ML estimates for materials that may not exist (not first-principles results).

crystal & functional & remark & work per unit area to separate the interface without relaxation [J/m²] \\
\hline
crystalline MoTaN$_2$ gate on a-HfSiO$_4$ & ML-r2SCAN & a learned potential made the glass & 0.91 \\
largely disordered Y$_3$Tc gate on a-HfO$_2$, with 7 O/nm² at the interface & ML-r2SCAN & a learned potential made the glass & 3.66 \\
Pt$_3$Ba gate on a-HfO$_2$ & ML-r2SCAN & a learned potential made the glass & 1.78 \\
crystalline Re gate on a-HfSiO$_4$, with 7 O/nm² at the interface & ML-r2SCAN & a learned potential made the glass & 0.79 \\
Tc$_3$Ir gate on a-ZrO$_2$ & ML-r2SCAN & a learned potential made the glass & 2.64 \\
largely disordered Hf3Pd on amorphous ZrO2 & ML-r2SCAN & a learned potential made the glass & 4.59 \\
Re3Bi on amorphous SiO2 & ML-r2SCAN & a learned potential made the glass & 0.04 \\
Ta$_3$Ti gate on a-HfSiO$_4$ & ML-r2SCAN & a learned potential made the glass & 2.63 \\
largely disordered Y$_3$Rh gate on a-ZrO$_2$, with 2 O/nm² at the interface & ML-r2SCAN & a learned potential made the glass & 4.76 \\
Ti$_3$Re gate on a-HfO$_2$ & ML-r2SCAN & a learned potential made the glass & 3.78 \\
MnSi gate on a-ZrO$_2$, with 4.5 O/nm² at the interface & ML-r2SCAN & a learned potential made the glass & 2.94 \\
ScTa gate on a-SiO$_2$ & ML-r2SCAN & a learned potential made the glass & 3.44 \\
Al$_3$Sr gate on a-HfO$_2$, with 7 O/nm² at the interface & ML-r2SCAN & a learned potential made the glass & 2.88 \\
crystalline Ti$_3$CdN$_4$ gate on a-ZrO$_2$ & ML-r2SCAN & a learned potential made the glass & 1.84 \\
Cu$_3$Ca gate on a-Al$_2$O$_3$, with 4.5 O/nm² at the interface & ML-r2SCAN & a learned potential made the glass & 2.49 \\
MoNb on amorphous Al2O3 with 7 O/nm² between them & ML-r2SCAN & a learned potential made the glass & 2.11 \\